Estimates, from a fitted model

For each compound: ML-estimated thermionic work function [eV]; ML-estimated bulk modulus B [gigapascals]; ML-estimated highest Γ-point phonon frequency [cm⁻¹]; ML-estimated energy of formation [eV/atom]; ML-estimated Debye temperature [K]
As2 S1 Se2 (R-3m) = 5.22 35 290 -0.16 228
Al10 Ge7 Rb1 = 3.62 61 370 -0.15 319
Rb2Zn = 2.00 5.1 130 0.04 88.6
Rb2Tb2Ga10Sn6S25 = 4.91 32 410 -0.98 234
Cl3I3PRbSn = 4.76 13 360 -0.87 124
Li5GaSn2 = 3.07 34 390 -0.37 316
Ga0.83In0.17Se (P-6m2) = 5.10 34 310 -0.79 203
HfCH6Cl3N = 4.96 15 3000 -0.86 221